ML estimates for known or invented materials.

With ML-r²SCAN+rVV10 with HSE06 band edges, we obtain for aluminum at the sodium position in monoclinic UNa5Se5 (C2/m) (remark: further charges may be stable) a (+/0) CTL below the CBM of 0.43 eV. With ML-r2SCAN, we obtain for tetragonal Au3Nb4Ta (I4/mmm) a net spin moment of 0.000 μ_B/atom. Calculations on triclinic Pu6Sr2BaF24 (P1) with ML-r²SCAN+U yield a max. phononic bandgap width of 14 cm-1. With ML-r²SCAN + spin-orbit coupling, we obtain for monoclinic MgMoO4 (magnesium molybdate) (P2/c) a band gap E_g including spin-orbit coupling (r2SCAN) of 2.82 eV.